Crystal & Space group & Functional & Reflectivity for light of wavelength 550 nm [%] \\
\hline
SrCa4Sc2 & Cmmm & ML-DFT-r2SCAN & 63.0 \\
Zn$_{3}$Pt$_{2}$Ti$_{2}$ & #12 & ML-DFT-r2SCAN & 52.7 \\
AgZnGa & P42/mmc & ML-DFT-r2SCAN & 75.0 \\
NbTa$_{2}$Si$_{4}$Te$_{4}$Se$_{3}$ & #11 & ML-r2SCAN+rVV10 & 38.2 \\
Sn$_{2}$AuPd & #164 & ML-DFT-r2SCAN & 71.7 \\
Y$_{6}$SbP$_{2}$S$_{3}$ & #12 & ML-DFT-r2SCAN & 19.4 \\
Pd$_{12}$Zr$_{3}$Mg & #123 & ML-DFT-r2SCAN & 63.5 \\
ScCrIn$_{2}$ & #166 & ML-DFT-r2SCAN & 55.0 \\
Al$_{12}$InMg$_{16}$ & #8 & ML-DFT-r2SCAN & 83.8 \\
Ag$_{5}$Pd$_{6}$P & #71 & ML-DFT-r2SCAN & 56.8 \\
In$_{2}$Nb$_{6}$CN$_{5}$ & #6 & ML-DFT-r2SCAN & 54.6 \\
Sr$_{3}$Ge$_{4}$Pd$_{3}$Pt & #162 & ML-DFT-r2SCAN & 55.2 \\
Ca2Al & C2/m & ML-DFT-r2SCAN & 60.9 \\
AuLa$_{3}$C & #63 & ML-DFT-r2SCAN & 53.2 \\
CrGe$_{2}$Pt & #119 & ML-DFT-r2SCAN & 53.6 \\
Pt$_{3}$Zn & #221 & ML-DFT-r2SCAN & 66.3 \\
Pd9Ge2As & P4/mmm & ML-DFT-r2SCAN & 67.2 \\
Zn$_{2}$IrSb & #92 & ML-r2SCAN+rVV10 & 47.8 \\
Bi$_{2}$AgPd$_{9}$ & #123 & ML-DFT-r2SCAN & 65.0 \\
Sr2ZnSn8IrRh6 & R-3 & ML-DFT-r2SCAN & 49.5 \\
Cu$_{2}$CS$_{3}$ & #44 & ML-DFT-r2SCAN & 28.4 \\
Mg$_{6}$Cu$_{6}$Sr & #71 & ML-DFT-r2SCAN & 76.4 \\
OsPt12Cu3 & P4/mmm & ML-DFT-r2SCAN & 72.6 \\
Ga$_{3}$CaGe & #8 & ML-DFT-r2SCAN & 60.6 \\